Machine-learning estimates, not calculations

* tetragonal TiGa3(112) on top of C15 HfMo2(100): ML-r2SCAN+rVV10 work of separation 4.37 J/m²
* L12 ThRh3(111) on top of cubic ScSb(100): ML-r2SCAN+rVV10 work of separation 2.35 J/m²
* WC-type MoP(0001) on top of hexagonal Pm(0001): ML-r2SCAN+rVV10 work of separation 3.67 J/m²
* NaTl-type LiGa(110) on top of tetragonal Hf5Te4(100): ML-r2SCAN+rVV10 work of separation 0.7 J/m²
* tetragonal Sr2ZnN2(001) on top of tetragonal BaTe3(001): ML-r2SCAN+rVV10 work of separation 0.73 J/m²
* R-3m B(01-12) on P2/c InNbO4(010): ML-r2SCAN+rVV10 work of separation 3.32 J/m²
* P6/mmm NbAu2(10-10) on Pm-3m Pd3Sn(110): ML-r2SCAN+rVV10 work of separation 4.01 J/m²
* cubic ScPd3(111) on top of cubic SrHg(100): ML-r2SCAN+rVV10 work of separation 2.22 J/m²
* cubic HfRu(100) on top of cubic RhSi(100): ML-r2SCAN+rVV10 work of separation 4.43 J/m²
* Cu3Au(111) on BaO(001) (rock salt structure): ML-r2SCAN+rVV10 (remark: this method failed a lab check: a work of adhesion's change between two substrates) work of separation 0.84 J/m²
* cubic GaAs(110) on top of cubic Rb2Se(111): ML-r2SCAN+rVV10 work of separation 0.24 J/m²
* Mg(0001) on NbN(110) (rock salt structure): ML-r2SCAN+rVV10 (remark: this method has passed no lab check, and failed one on pairs that react) work of separation 2.28 J/m²